# Learned estimates of DFT results for materials that may not exist (not simulated directly)

[ML-DFT-HSE06] KScU2O8 in C2/m: predicted band gap = 3.7 eV
[ML-r2SCAN with HSE06 band edges] 3C-SiC(001)/CrP2 interface (remark: this method failed a lab check): electron barrier = 0.3 eV
[ML-DFT-r2SCAN] AlIn4Ga in I4/mcm: mean linear thermal expansion at 300 K = 23 ppm/K
[ML-HSE06+SOC] GaAs0.125P0.5625Sb0.3125–InxAl1−xAs (x = 0.0625) heterointerface (substrate: AlAs(001)) (remark: this method failed a lab check): hole barrier from the first layer into the second = 0.7 eV